| Compound | Space group | Case | Theory | Remark | Result |
|---|---|---|---|---|---|
| amorphous Si37La36Sr27 oxynitride with 39% N | - | - | ML-hybrid DFT (HSE06) | a learned potential made the glass | predicted band gap Eg including band-tail states 3.45 eV |
| Pm-3m Mg3NF3(100) on F-43m CdTe(110) | - | - | ML-r2SCAN+rVV10 with HSE06 band edges | - | valence band offset Ev(film) − Ev(substrate) -1.70 eV |
| monoclinic Li2SnS3 | C2/c, No. 15 | (13-3)-oriented surface | ML-DFT (r2SCAN) | - | ionization potential (IP) 6.06 eV |
| R-3m RbTmS2(0001) on F-43m AgI(110), fit 2 | - | - | ML-r2SCAN+rVV10 with HSE06 band edges | 4f levels left out | valence band offset Ev(film) − Ev(substrate) 2.00 eV |
| tetragonal Mn3Pd | P-4m2, No. 115 | - | ML-revTPSS | - | ΔEf 0.08 eV atom⁻¹ |
| amorphous Ga–Te (62 at.% Ga and 38 at.% Te) | - | - | ML-r2SCAN+D3 | a learned potential made the glass | formation energy -0.26 eV atom⁻¹ |
| cubic PdZn3 | Pm-3n, No. 223 | (221)-oriented surface | ML-DFT (r2SCAN) | - | surface energy γ 1.29 J/m2 |
| ZnO | P6222 | (0001) surface, from the bulk band edges | ML-DFT (r2SCAN) | - | ionization potential (IP) 6.03 eV |
| Er5Si3 on Si(110), with segregated C | - | - | ML-r2SCAN with HSE06 band edges | this method failed a lab check; 4f levels left out | Schottky barrier height for electrons 0.36 eV |
| Al3Zn on amorphous HfSiO4 with 2 O/nm² between them | - | - | ML-DFT (r2SCAN) | a learned potential made the glass; this method failed a lab check | metal gate effective work function 3.95 eV |
| Fm-3m KCl(110) on P63/mmc AgAlO2(11-20) | - | - | ML-r2SCAN+rVV10 | this method failed a lab check | W_sep 0.58 J/m2 |
| tetragonal Li4Ca3Y3Cu8Te12 | I-4m2, No. 119 | - | ML-DFT (r2SCAN) | - | B0 51.7 GPa |
| monoclinic Rb2ZnBr4 (rubidium zinc bromide) | P2_1/m, No. 11 | (011)-oriented surface | ML-DFT (r2SCAN) | - | ionization potential (IP) 6.26 eV |
| CsScMo2O8 | P-3m1 | (01-12) surface, from the bulk band edges | ML-hybrid DFT (HSE06) | - | ionization potential (IP) 9.11 eV |
| amorphous InWZrOx (In:W:Zr = 74:19:7) | - | - | ML-DFT (r2SCAN) | a learned potential made the glass | ε(0) 17.4 |
| R-3m NiCl2(0001)/Fm-3m BaO(100) heterostructure, lattice match 2 | - | - | ML-r2SCAN+rVV10 with HSE06 band edges | - | valence band offset Ev(film) − Ev(substrate) -2.31 eV |